Surrogate-model predictions

Compound; Method; Remark; W_sep [J m-2]
rhombohedral Ti2O3(01-12)/SiC(110) (F-43m); estimated r²SCAN+rVV10; this method failed a lab check: work of separation; 2.35
Al(001) on B-ended YB2(0001) (aluminium diboride structure); estimated r²SCAN+rVV10; this method has passed no lab check, and failed one on pairs that react; 4.02
tetragonal VNi3(112)/rhombohedral CrCl3(0001); estimated r²SCAN+rVV10; this method failed a lab check: work of separation; 0.41
cubic Fe3Si(110)/hexagonal Sr(10-11); estimated r²SCAN+rVV10; -; 1.81
I4/m Ti5Te4(110) on R-3m LiPb(01-12); estimated r²SCAN+rVV10; -; 0.58
cubic VRh3(110)/cubic K3OI(100); estimated r²SCAN+rVV10; this method failed a lab check: work of separation; 2.05
orthorhombic LaRhO3(100)/tetragonal InGaSb2(100) [zincblende (110)]; estimated r²SCAN+rVV10; -; 1.59
cubic Fe(110)/orthorhombic Ni2Si(001); estimated r²SCAN+rVV10; -; 4.21